{"formula": "K0.5Na0.5TaO3/LaAl0.5Y0.5O3 on SrTiO3(001)", "xc": "an ML model of a dielectric-dependent hybrid + spin-orbit coupling", "remark": "this method failed a lab check", "valence band offset of the first layer with respect to the second layer [eV]": -0.1}
{"formula": "interface of La0.5Bi0.5ScO3 with LaYO3, pseudomorphic on Ba0.5Sr0.5Hf0.25Sn0.75O3(001)", "xc": "an ML model of a dielectric-dependent hybrid + spin-orbit coupling", "remark": "this method failed a lab check", "valence band offset of the first layer with respect to the second layer [eV]": 0.7}
{"formula": "interface of β-Al0.25In0.5Ga1.25O3 with β-In0.25Ga1.75O3, pseudomorphic on β-Ga2O3(001)", "xc": "an ML model of a dielectric-dependent hybrid + spin-orbit coupling", "remark": "this method failed a lab check", "valence band offset of the first layer with respect to the second layer [eV]": 0.2}
{"formula": "SrZrO3/YInO3 on PbZr0.25Sn0.75O3(001)", "xc": "an ML model of a dielectric-dependent hybrid + spin-orbit coupling", "remark": "this method failed a lab check", "valence band offset of the first layer with respect to the second layer [eV]": -0.6}
{"formula": "interface of β-In0.25Ga1.75O3 with β-Al1.25In0.5Ga0.25O3, pseudomorphic on β-Sc2O3(010)", "xc": "an ML model of a dielectric-dependent hybrid + spin-orbit coupling", "remark": "this method failed a lab check", "valence band offset of the first layer with respect to the second layer [eV]": 0.1}
{"formula": "interface of BaTiO3 with NaTaO3, pseudomorphic on Ba0.5Ca0.5HfO3(001)", "xc": "an ML model of a dielectric-dependent hybrid + spin-orbit coupling", "remark": "this method failed a lab check", "valence band offset of the first layer with respect to the second layer [eV]": 0.3}
{"formula": "β-Al1.5In0.25Ga0.25O3/β-Al0.75Ga1.25O3 on β-AlGaO3(−201)", "xc": "an ML model of a dielectric-dependent hybrid + spin-orbit coupling", "remark": "this method failed a lab check", "valence band offset of the first layer with respect to the second layer [eV]": 0.0}
{"formula": "Ca0.5Pb0.5ZrO3/Ba0.5Pb0.5SnO3 on BiScO3(001)", "xc": "an ML model of a dielectric-dependent hybrid + spin-orbit coupling", "remark": "this method failed a lab check", "valence band offset of the first layer with respect to the second layer [eV]": 1.1}
{"formula": "interface of β-Ga2O3 with β-AlGaO3, pseudomorphic on β-In0.25Ga1.75O3(010)", "xc": "an ML model of a dielectric-dependent hybrid + spin-orbit coupling", "remark": "this method failed a lab check", "valence band offset of the first layer with respect to the second layer [eV]": 0.0}
{"formula": "interface of La0.5Bi0.5AlO3 with PbZrO3, pseudomorphic on Ba0.5Pb0.5Sn0.5Ti0.5O3(001)", "xc": "an ML model of a dielectric-dependent hybrid + spin-orbit coupling", "remark": "this method failed a lab check", "valence band offset of the first layer with respect to the second layer [eV]": -0.7}
{"formula": "interface of Ba0.5Sr0.5HfO3 with Sr0.5Pb0.5SnO3, pseudomorphic on AgTa0.25Nb0.75O3(001)", "xc": "an ML model of a dielectric-dependent hybrid + spin-orbit coupling", "remark": "this method failed a lab check", "valence band offset of the first layer with respect to the second layer [eV]": -0.9}
{"formula": "interface of K0.5Ag0.5NbO3 with CaSnO3, pseudomorphic on Ba0.5Pb0.5Sn0.5Ti0.5O3(001)", "xc": "an ML model of a dielectric-dependent hybrid + spin-orbit coupling", "remark": "this method failed a lab check", "valence band offset of the first layer with respect to the second layer [eV]": 1.0}